Properties predicted by machine learning for possibly hypothetical materials (not calculations):

With ML-r²SCAN, we obtain for SiO2/HfO2 (amorphous, dipole layer: Mo oxide) (remark: a learned potential made the glass; this method failed a lab check; the HfO2 is largely crystalline) a threshold voltage shift of -0.245 V.
Calculations on an amorphous SiO2/HfO2 gate stack with 10.9×10¹⁴ cations/cm² in its PoO_x dipole layer with ML-r²SCAN (remark: a learned potential made the glass; this method failed a lab check; the HfO2 is largely crystalline) yield a threshold voltage shift of -0.844 V.
With ML-r²SCAN, we obtain for amorphous SiO2/HfO2 with an oxide layer of 75% Ho and 25% Li (remark: a learned potential made the glass; this method failed a lab check; the HfO2 is largely crystalline) a threshold voltage shift of -0.540 V.
Calculations on (Ho,Be)O_x-inserted amorphous SiO2/HfO2 (inserted cations: 75% Ho, 25% Be) with ML-r²SCAN (remark: a learned potential made the glass; this method failed a lab check; the HfO2 is largely crystalline) yield a threshold voltage shift of -0.279 V.
With ML-r²SCAN, we obtain for (Ce,U)O_x-inserted amorphous SiO2/HfO2 (inserted cations: 75% Ce, 25% U) (remark: a learned potential made the glass; this method failed a lab check; the HfO2 is largely crystalline) a threshold voltage shift of -0.432 V.
With ML-r²SCAN, we obtain for amorphous SiO2/HfO2 with an oxide layer of 50% Ac and 50% Ti (remark: a learned potential made the glass; this method failed a lab check; the HfO2 is largely crystalline) a threshold voltage shift of -0.376 V.
With ML-r²SCAN, we obtain for (P,Mo)O_x-inserted amorphous SiO2/HfO2 (inserted cations: 75% P, 25% Mo) (remark: a learned potential made the glass; this method failed a lab check; the HfO2 is largely crystalline) a threshold voltage shift of -0.457 V.
Calculations on amorphous SiO2/HfO2 with an oxide layer of 75% Ga and 25% Y with ML-r²SCAN (remark: a learned potential made the glass; this method failed a lab check; the HfO2 is largely crystalline) yield a threshold voltage shift of -0.034 V.
Calculations on (Lu,Ti)O_x-inserted amorphous SiO2/HfO2 (inserted cations: 75% Lu, 25% Ti) with ML-r²SCAN (remark: a learned potential made the glass; this method failed a lab check; the HfO2 is largely crystalline) yield a threshold voltage shift of -0.150 V.
With ML-r²SCAN, we obtain for SiO2/HfO2 (amorphous, dipole layer: Ho oxide) (remark: a learned potential made the glass; this method failed a lab check; the HfO2 is largely crystalline) a threshold voltage shift of -0.340 V.
With ML-r²SCAN, we obtain for (Ce,Sr)O_x-inserted amorphous SiO2/HfO2 (inserted cations: 50% Ce, 50% Sr) (remark: a learned potential made the glass; this method failed a lab check; the HfO2 is largely crystalline) a threshold voltage shift of -0.732 V.
Calculations on (Ag,Y)O_x-inserted amorphous SiO2/HfO2 (inserted cations: 50% Ag, 50% Y) with ML-r²SCAN (remark: a learned potential made the glass; this method failed a lab check; the HfO2 is largely crystalline) yield a threshold voltage shift of -0.855 V.
With ML-r²SCAN, we obtain for (W,Sn)O_x-inserted amorphous SiO2/HfO2 (inserted cations: 75% W, 25% Sn) (remark: a learned potential made the glass; this method failed a lab check; the HfO2 is largely crystalline) a threshold voltage shift of -0.245 V.
With ML-r²SCAN, we obtain for (Tc,La)O_x-inserted amorphous SiO2/HfO2 (inserted cations: 75% Tc, 25% La) (remark: a learned potential made the glass; this method failed a lab check; the HfO2 is largely crystalline) a threshold voltage shift of -0.355 V.
With ML-r²SCAN, we obtain for (Cs,Ca)O_x-inserted amorphous SiO2/HfO2 (inserted cations: 75% Cs, 25% Ca) (remark: a learned potential made the glass; this method failed a lab check; the HfO2 is largely crystalline) a threshold voltage shift of -1.981 V.
With ML-r²SCAN, we obtain for (Yb,Ba)O_x-inserted amorphous SiO2/HfO2 (inserted cations: 75% Yb, 25% Ba) (remark: a learned potential made the glass; this method failed a lab check; the HfO2 is largely crystalline) a threshold voltage shift of -0.629 V.